These calculated values have been blurred a little, so none is exact

| crystal | symmetry | case | theory | remark | result |
|---|---|---|---|---|---|
| 4H-SiC | P63mc | Mg on Si's site next to Si on C's site | approximate HSE | - | binding energy for E_F = E_v + E_g/2 (isolated defects minus complex) 0.23 eV |
| wurtzite gallium nitride | P6_3mc | arsenic atom occupying a nitrogen lattice site complexed with a beryllium atom occupying a gallium lattice site | approximate HSE | As_N–Be_Ga can rearrange into a lower defect | binding energy for n-type limit, E_F = E_c (isolated defects minus complex) 0.58 eV |
| germanium-I | - | antimony–vacancy pair (E center) | approximate HSE | - | binding energy for (Sb(Ge)-V(Ge))′′′ from Sb(Ge)^• + V(Ge)′′′′ (isolated defects minus complex) 1.2 eV |
| monoclinic hafnium oxide | - | aluminum atom occupying a hafnium lattice site complexed with the copper interstitial | approximate HSE | - | binding energy for n-type limit, E_F = E_c (isolated defects minus complex) 0.23 eV |
| baddeleyite (zirconia) | - | chlorine atom occupying an oxygen lattice site complexed with a nitrogen atom occupying an oxygen lattice site | approximate HSE | - | binding energy for neutral defects (isolated defects minus complex) 3.02 eV |
| ordered Hf0.5Zr0.5O2 | Pc | silicon atom occupying a hafnium lattice site complexed with a silicon atom occupying a hafnium lattice site, ordered alloy structure | approximate HSE | - | binding energy for (Si(Hf)-Si(Hf))^× from Si(Hf)^× + Si(Hf)^× (isolated defects minus complex) 1.05 eV |
| carbon (C) | Fd-3m | beryllium substitutional complexed with the hydrogen interstitial | approximate HSE | - | binding energy for (Be(C)-H(i))^× from Be(C)′ + H(i)^• (isolated defects minus complex) 3.67 eV |
| beta-Ga2O3 | C2/m | Be on Ga's site next to interstitial H | approximate HSE | - | binding energy for neutral defects (isolated defects minus complex) 4.26 eV |
| zincblende gallium antimonide | F-43m | beryllium atom occupying a gallium lattice site complexed with gallium on the antimony site | approximate HSE | Ga_Sb(0) may not be converged | binding energy for (Be(Ga)-Ga(Sb))′ from Be(Ga)′ + Ga(Sb)^× (isolated defects minus complex) 0.25 eV |
| 2H-aluminum nitride | - | boron atom occupying an aluminum lattice site complexed with a silicon atom occupying an aluminum lattice site | approximate HSE | - | binding energy for p-type limit, E_F = E_v (isolated defects minus complex) -0.81 eV |
| zincblende Si0.5Ge0.5 | - | arsenic atom occupying a silicon lattice site complexed with a tin atom occupying a germanium lattice site, ordered alloy structure | approximate HSE | As_Si–Sn_Ge(+1) can rearrange into a lower defect; Sn_Ge(0) can rearrange into a lower defect | binding energy for (As(Si)-Sn(Ge))^• from As(Si)^• + Sn(Ge)^× (isolated defects minus complex) -0.02 eV |
| silicon-I | - | tin substitutional complexed with the oxygen interstitial | approximate HSE | - | binding energy for E_F = E_v + E_g/2 (isolated defects minus complex) -0.18 eV |
| β-silicon nitride | P6_3/m | titanium atom occupying a silicon lattice site complexed with the hydrogen interstitial | approximate HSE | - | binding energy for (Ti(Si)-H(i))^× from Ti(Si)′ + H(i)^• (isolated defects minus complex) 1.2 eV |